Compound; Symmetry; Method; Predicted band gap [eV]
NiPdTe4; C2/c; ML-HSE06 hybrid DFT; 0.00
ordered Pb7Hg0.5Zn0.5O8; P4/mmm; ML-HSE06 hybrid DFT; 1.73
Al5Ge6P; Immm; ML-HSE06 hybrid DFT; 0.28
InLaSe3Zn; Cmcm; ML-HSE06 hybrid DFT; 2.11
O3Sr2V; C2/m; ML-HSE06 hybrid DFT; 2.92
CuGe12H10N6S2; C2/c; ML-HSE06 hybrid DFT; 1.87
O8V2Yb; P-3m1; ML-HSE06 hybrid DFT; 1.72
BaO6Ti2Zn; C2/c; ML-HSE06 hybrid DFT; 5.16